Approximate values from a learned model for possibly hypothetical materials:

ML-HSE06 + spin-orbit coupling gives Ge0.5625Si0.4375/Ge0.0625Si0.9375 on Si0.875Ge0.125(001) (remark: this method failed a lab check) a CBO (second layer relative to the first layer) of -0.2 eV. ML-r2SCAN meta-GGA predicts that a neutral Fe vacancy (V_Fe) in skutterudite FeSb3 (Fe-rich chemical potentials) has an E_f of 1.1 eV. ML-HSE06 hybrid DFT predicts that amorphous Al62Sb38 oxynitride with 13% N (remark: a learned potential made the glass) has an estimated bandgap with tail states of 3.4 eV. ML-HSE06 + spin-orbit coupling predicts that CdS0.4375Se0.5625/In0.375Ga0.625P on GaAs(001) (remark: this method failed a lab check) has a VBO (first layer relative to the second layer) of -0.4 eV. ML-r2SCAN meta-GGA predicts that ordered Ba0.5Sr0.5Al1.5Ga0.5 (space group P2) has an ωp of 2.4 eV. ML-r2SCAN meta-GGA predicts that a neutral Ti vacancy (V_Ti) in Ti2NbAuN (space group P4/mmm) (Ti-rich chemical potentials) has an E_f of 2.5 eV. ML-r2SCAN meta-GGA predicts that SiO2/HfO2 (amorphous, oxide dipole layer with Rb/Sr = 50/50, Rb + Sr dose: 3.6×10¹⁴ atoms/cm²) (remark: a learned potential made the glass; this method failed a lab check; the HfO2 is largely crystalline) has a Vth shift of -1.77 V. ML-HSE06 hybrid DFT gives Ba2SrYAs5 (space group P-1) a high-frequency dielectric constant of 9. ML-r²SCAN+rVV10 gives (H3O)Cl·5H2O (space group Pbcm) a B0 of 22 GPa. an ML model of a dielectric-dependent hybrid + spin-orbit coupling predicts that sodium antimonate/La0.5Y0.5Al0.75Ga0.25O3 on BiAl0.75Ga0.25O3(001) (remark: this method failed a lab check) has a VBO (first layer relative to the second layer) of -0.8 eV. ML-HSE06 hybrid DFT gives amorphous silicon aluminum yttrium oxide (Si0.44Al0.29Y0.27O1.72) (remark: a learned potential made the glass) an estimated bandgap with tail states of 5.7 eV. ML-HSE06 hybrid DFT predicts that the (110) surface of SrBiAsPb2O7 (space group I-4) (from the bulk band edges) has a VBM depth below vacuum of 5.7 eV.